Formula, Space group, Case, Functional, Result
Pnna GeAsSe(001) on I-42m Cu2CdSnS4(001), -, -, ML-r2SCAN+rVV10 with HSE06 band edges, valence band offset ΔEv (positive if lower in the substrate) -1.0 eV
Ba₂TmInSe₅, Cmc2₁, at a temperature of 300 K, ML-r2SCAN+rVV10, lattice contribution to thermal conductivity in the isotopically pure limit 1.7 W/(m·K)